Estimated by a model fitted to DFT

ML-r2SCAN+rVV10 predicts that I4/mcm CuAl2(110) on Pbcn FeAl3Si2(110) has a work of separation of 2.5 J/m².